Machine-learning estimates, not calculations

estimated HSE06 predicts that one Zn atom in place of a host Ga atom paired with substitutional Te on the As site at nearest-neighbour distance in In0.5Ga0.5As, with In and Ga in alternate (001) planes (the real alloy is mostly random) has a binding energy with the Fermi level at mid-gap of 0.44 eV.
ML-HSE06 predicts that the Re_Zr-Se_O pair in HfZrO4 (space group Pc) (an ordered alloy) has a binding energy of the complex formed via Re_Zr(+3) + Se_O(0) → Re_Zr–Se_O(+3) of 0.77 eV.